Estimated by a model fitted to DFT

body-centered cubic Li(100)/cubic Na₂Se(111) interface by ML-r2SCAN+rVV10 (remark: this method failed a lab check: work of separation) -> work of separation 0.44 J/m²